LiTaF6 (space group R-3), (14-50) surface by ML-r2SCAN → E_vac − E_VBM 10.3 eV
Ca3In2Te6 (calcium indium telluride) (space group R-3m), (0001) slab by ML-r2SCAN → E_surf 0.0 J m⁻²
YTaO4 (yttrium tantalate) (space group P2/c), Sb-for-Y substitution by an ML model of the study of a defect (r2SCAN, against HSE06's band edges, with one trapped carrier's self-interaction removed) (remark: further charges may be stable) → E_form (mid-gap Fermi level, growth conditions favoring the defect) 0.7 eV
Ca4Co3O9 (calcium cobalt oxide) (space group P-1) by ML-r2SCAN+U (remark: without LO-TO splitting) → highest optical phonon frequency at Γ 664 1/cm
DyYAg2Te4 (dysprosium yttrium silver telluride) (space group Amm2) by ML-r2SCAN+rVV10 (remark: 4f levels left out) → estimated bandgap energy 0.8 eV
Sc3FeGaGe7 (scandium iron gallium germanide) (space group Imm2), (001) slab by ML-r2SCAN → E_surf 1.0 J m⁻²
LiNi2H3S2O10 (space group C2/m) by ML-r2SCAN+U → effective mass of holes 5 m_e
two-layer NiGa2S4 by ML-r2SCAN+rVV10 (remark: this method failed a lab check) → separation work 0.27 J m⁻²
NaLuSe2 (sodium lutetium selenide) (space group R-3m), for T = 300 K by ML-r2SCAN+rVV10 → isotopically pure lattice thermal conductivity 4 W/(m K)
Nb2VSe2S4 (space group P3m1), (11-20) surface by ML-r2SCAN → electron work function 5.3 eV
TbNi2Si3 (terbium nickel silicide) (space group I4/mmm), (103) slab by ML-r2SCAN → electron work function 4.1 eV
YSi3 (yttrium silicide) (space group Cmcm), neutral Y monovacancy, at the Y-rich extreme by ML-r2SCAN → formation enthalpy 4.0 eV
AlGaN2(000-1) covered by TaPt3 by ML-r2SCAN → interfacial energy γ 2.1 J m⁻²
Pb2Ta2O7 (lead pyrotantalate) (space group P-31m) by ML-r2SCAN → clamped-ion dielectric permittivity ε(∞) 5.2
monolayer ZrSe2/VTe2 interface by ML-r2SCAN+rVV10 → unrelaxed work of adhesion 0.3 J m⁻²
(111) intermetallic HfPdZnAl surface (space group F-43m) by ML-r2SCAN → electron work function 4.5 eV